Properties predicted by machine learning for materials that may not exist.

ML-r2SCAN+rVV10 predicts that a-Al2O3-SnO2-GeO2 (30.7 mol% Al2O3 and 14.4 mol% GeO2, balance SnO2) (remark: a learned potential made the glass) has a formation energy of -2.35 eV/atom. ML-r2SCAN+rVV10 gives a-Ga24Sb18Se20Si38 (remark: a learned potential made the glass) a formation energy of -0.08 eV/atom. ML-r2SCAN+rVV10 predicts that a-Sn0.78Ga0.22O1.89 (remark: a learned potential made the glass) has a formation energy of -1.78 eV/atom. ML-r2SCAN+rVV10 predicts that a-Ca44H8N48 (density 2.370 g/cm³) (remark: a learned potential made the glass) has a formation energy of -1.05 eV/atom. ML-r2SCAN+rVV10 gives a-Ge24S31Sb45 (remark: a learned potential made the glass) a formation energy of -0.03 eV/atom. ML-r2SCAN+rVV10 predicts that a-Ag60S13Te24Ti3 (remark: a learned potential made the glass) has a formation energy of -0.04 eV/atom. ML-r2SCAN+rVV10 gives a-Si0.85Mg0.15OxNy (N/(N+O) = 0.12) (remark: a learned potential made the glass) a formation energy of -2.69 eV/atom. ML-r2SCAN+rVV10 gives amorphous W49Hf45Ba6 oxide (remark: a learned potential made the glass) a formation energy of -2.87 eV/atom.